Approximate values from a learned model for known or invented materials (not simulated directly).

We ran ML-r2SCAN+U on Cr(HF2)3 (space group C2/c, no. 15) and found that its hole effective mass is 24 m0.